Machine-learning estimates, not calculations

compound, method, remark, result
tetragonal CuMnAs(001) grown on TiSi2(010) (Cmcm), surrogate r²SCAN+rVV10, -, interface separation energy 3.28 J/m²
B-terminated HfB2(0001) with a Pt(111) overlayer, surrogate r²SCAN+rVV10, "this method has passed no lab check, and failed one on pairs that react", work of interfacial separation per unit area 4.52 J/m²
B-terminated YB2(0001) with a Cu3Au(111) overlayer, surrogate r²SCAN+rVV10, "this method has passed no lab check, and failed one on pairs that react", work of interfacial separation per unit area 3.93 J/m²
Pm-3n Nb3Sn(100) on F-43m GaP(110), surrogate r²SCAN+rVV10, this method failed a lab check: work of separation, interface separation energy 2.38 J/m²
cubic CaTe(100) grown on CaFe2O4-type SrIn2O4(001), surrogate r²SCAN+rVV10, -, interface separation energy 0.91 J/m²
P6/mmm NdGa2(0001) on Fm-3m Pd(100), surrogate r²SCAN+rVV10, -, interface separation energy 4.1 J/m²
monoclinic ZnV2O6(001) grown on cubic BAs(110), surrogate r²SCAN+rVV10, -, interface separation energy 1.48 J/m²
IrO2(110) with a La(111) overlayer, surrogate r²SCAN+rVV10, "this method has passed no lab check, and failed one on pairs that react", work of interfacial separation per unit area 5.07 J/m²
cubic ScPt3(111) grown on hexagonal Tc(0001), surrogate r²SCAN+rVV10, -, interface separation energy 5.01 J/m²
P21/m HfTe3(001) on Fd-3m ZnGa2O4(100), surrogate r²SCAN+rVV10, this method failed a lab check: work of separation, interface separation energy 0.32 J/m²
delafossite PtCoO2(0001) grown on tetragonal Ta2Si(211), surrogate r²SCAN+rVV10, -, interface separation energy 6.78 J/m²
orthorhombic YSi(010) grown on tetragonal Pd4Se(110), surrogate r²SCAN+rVV10, -, interface separation energy 3.89 J/m²